compound & space group & theory & remark & result \\
\hline
iron-copper-tantalum-boron glass (63 at.% Fe, 13 at.% Cu, 4 at.% Ta and 20 at.% B) & - & ML-DFT-r2SCAN & a learned potential made the glass & ΔE_form 0.07 eV atom⁻¹ \\
TiNi₃/GaN (101̄0) stack & - & ML-r2SCAN with HSE06 band edges & this method failed a lab check & electron injection barrier 0.94 eV \\
interface of LaAl₀.₇₅Ga₀.₂₅O₃ with CaZr₀.₇₅Sn₀.₂₅O₃, coherently strained to (001)-oriented BaSnO₃ & - & an ML model of a dielectric-dependent hybrid + spin-orbit coupling & this method failed a lab check & CBO (second layer relative to the first layer) 0.38 eV \\
CuAl₂/N-terminated diamond (110) stack & - & ML-r2SCAN with HSE06 band edges & this method failed a lab check & electron injection barrier 2.46 eV \\
Pm-3m HfRu(100) on P63/mmc MoTe2(0001) & - & ML-r2SCAN+rVV10 with HSE06 band edges & this method failed a lab check & electron injection barrier 0.42 eV \\
Rb₆Pu₁₀Tl₄O₃₅ & #72 & ML-DFT-r2SCAN & - & electron effective mass 4.3 m_0 \\
LaCu₂/InAlAs₂ (001) stack & - & ML-DFT-r2SCAN & - & interfacial energy γ -1.19 J/m² \\
interface of In₀.₅Al₀.₅As₀.₆₂₅Sb₀.₃₇₅ with In₀.₇₅Ga₀.₂₅As₀.₈₇₅P₀.₁₂₅, coherently strained to (001)-oriented InP & - & ML-HSE06 + spin-orbit coupling & this method failed a lab check & CBO (second layer relative to the first layer) -0.75 eV \\